| Crystal | Functional | Electron Schottky barrier [eV] |
|---|---|---|
| ThO2 (111) covered by Ga (010) | ML-r2SCAN+rVV10 with HSE06 band edges | 2.48 |
| SrF2 (111) covered by Cu (111) | ML-r2SCAN+rVV10 with HSE06 band edges | 3.70 |
| Re(0001) on Li2CO3(001) (zabuyelite structure) | ML-r2SCAN+rVV10 with HSE06 band edges | 3.92 |
| SnO (001) covered by Mg (0001) | ML-r2SCAN+rVV10 with HSE06 band edges | -0.36 |
| BaSO4 (001) covered by Pd (111) | ML-r2SCAN+rVV10 with HSE06 band edges | 4.71 |
| ZnF2 (110) covered by TiAl (101) | ML-r2SCAN+rVV10 with HSE06 band edges | 1.19 |
| baddeleyite-type ZrO2 (111) covered by AgMg (110) | ML-r2SCAN+rVV10 with HSE06 band edges | 0.86 |
| Ta2O5 (110) covered by Co (0001) | ML-r2SCAN+rVV10 with HSE06 band edges | 1.75 |